Machine-learning estimates, not calculations

1. P-62m Pt2Ge(11-21) on R-3m LiCoO2(0001): ML-estimated r²SCAN+rVV10 (remark: this method failed a lab check: work of separation) work of separation 1.12 J/m²
2. cubic OsSi(110)/cubic SrTiO3(110) interface: ML-estimated r²SCAN+rVV10 work of separation 1.72 J/m²
3. orthorhombic Zr3AlN(021)/cubic YZn(110) interface: ML-estimated r²SCAN+rVV10 work of separation 2.78 J/m²
4. L12 NbRh3(110)/hexagonal Ta3AlC2(0001) interface: ML-estimated r²SCAN+rVV10 work of separation 5.69 J/m²
5. rhombohedral BiFeO3(11-20)/orthorhombic Sr2Ta2O7(010) interface: ML-estimated r²SCAN+rVV10 work of separation 1.14 J/m²
6. Y(0001) deposited on LaPO4(001) (monazite type): ML-estimated r²SCAN+rVV10 (remark: this method failed a lab check: a work of adhesion's change between two substrates) work of separation 1.42 J/m²
7. Au(001) deposited on Sn-ended CaSnO3(010) (orthorhombic perovskite type): ML-estimated r²SCAN+rVV10 (remark: this method failed a lab check: a work of adhesion's change between two substrates) work of separation 1.17 J/m²
8. TiSi2(010) (Fddd)/tetragonal CuGaS2(101) interface: ML-estimated r²SCAN+rVV10 (remark: this method failed a lab check: work of separation) work of separation 1.44 J/m²
9. tetragonal Ti2N(210)/WC-type MoP(10-10) interface: ML-estimated r²SCAN+rVV10 work of separation 3.71 J/m²
10. fcc Al(110)/tetragonal Si3Ge(112) [diamond structure (110)] interface: ML-estimated r²SCAN+rVV10 (remark: this method failed a lab check: work of separation) work of separation 1.97 J/m²
11. hexagonal SrAgP(0001)/paraelectric BaAl2O4(0001) interface: ML-estimated r²SCAN+rVV10 work of separation 1.59 J/m²
12. Tl(0001) deposited on Al2O3(0001) (corundum structure): ML-estimated r²SCAN+rVV10 (remark: this method failed a lab check: a work of adhesion's change between two substrates) work of separation 0.64 J/m²
13. R-3m RbHoO2(0001) on P-3m1 MgCl2(0001): ML-estimated r²SCAN+rVV10 work of separation 0.17 J/m²
14. Fm-3m Pt(110) on Fm-3m BaSe(100): ML-estimated r²SCAN+rVV10 (remark: this method failed a lab check: work of separation) work of separation 1.6 J/m²
15. B20 PdGa(100)/tetragonal Ti5Si4(101) interface: ML-estimated r²SCAN+rVV10 work of separation 2.75 J/m²
16. C15 MgCu2(110)/tetragonal Mo3B2(110) interface: ML-estimated r²SCAN+rVV10 work of separation 3.87 J/m²
17. tetragonal Ni3P(101)/MoSi2-type TaNi2(110) interface: ML-estimated r²SCAN+rVV10 work of separation 4.18 J/m²
18. I4/mmm VNi3(112) on I41md NbAs(001): ML-estimated r²SCAN+rVV10 work of separation 4.69 J/m²
19. rhombohedral KLaTe2(0001)/trigonal MgO2H2(0001) interface: ML-estimated r²SCAN+rVV10 work of separation 0.38 J/m²
20. orthorhombic Ag2SO4(001)/cuprite Cu2O(111) interface: ML-estimated r²SCAN+rVV10 work of separation 1.41 J/m²
21. tetragonal VNi3(101)/cubic DyH2(111) interface: ML-estimated r²SCAN+rVV10 work of separation 3.14 J/m²
22. L12 HfIr3(111)/monoclinic MoO2(100) interface: ML-estimated r²SCAN+rVV10 work of separation 2.77 J/m²
23. hexagonal K3P(10-10)/orthorhombic LaYO3(110) interface: ML-estimated r²SCAN+rVV10 work of separation 1.02 J/m²
24. body-centered tetragonal In(001)/cubic ZrRu(111) interface: ML-estimated r²SCAN+rVV10 work of separation 3.5 J/m²
25. α-Pa(110)/fcc Al(111) interface: ML-estimated r²SCAN+rVV10 work of separation 2.69 J/m²
26. tetragonal Ta2B(001)/hexagonal Sr(10-11) interface: ML-estimated r²SCAN+rVV10 work of separation 2.13 J/m²
27. hexagonal MgB2(0001)/hexagonal AlB2(0001) interface: ML-estimated r²SCAN+rVV10 work of separation 5.06 J/m²
28. Heusler Co2MnGe(110)/perovskite YScO3(001) interface: ML-estimated r²SCAN+rVV10 (remark: this method failed a lab check: work of separation) work of separation 2.13 J/m²
29. Pnma SrZnO2(001) on Pm-3m TlBr(110): ML-estimated r²SCAN+rVV10 work of separation 0.95 J/m²
30. rhombohedral AlF3(10-14)/cubic K2Se(110) interface: ML-estimated r²SCAN+rVV10 work of separation 0.65 J/m²
31. P-6m2 NbN(10-11) on I4/mcm Ta2Ni(101): ML-estimated r²SCAN+rVV10 work of separation 4.73 J/m²
32. cubic CoAl(100)/Pu2C3-type Y2C3(110) interface: ML-estimated r²SCAN+rVV10 work of separation 3.55 J/m²